| formula | symmetry | case | method | remark | result |
|---|---|---|---|---|---|
| Fm-3m ScSe(100) on P31c Ge3N4(10-10) | - | - | ML-r2SCAN+rVV10 with HSE06 band edges | this method failed a lab check | φ_Bn 1.41 eV |
| orthorhombic AcAgS2 | Pnc2, orthorhombic | at 300 K | ML-r²SCAN | - | k_L (no isotope scattering) 0.95 W m⁻¹ K⁻¹ |
| triclinic C14H10O5 | P-1, triclinic | (0 0 1) face, from the bulk band edges | ML-r²SCAN | - | ionization energy 5.52 eV |
| non-crystalline Al22.1Si13.2Ta1.5O63.2 | - | - | ML-HSE06 | a learned potential made the glass | predicted E_g including tail states 5.49 eV |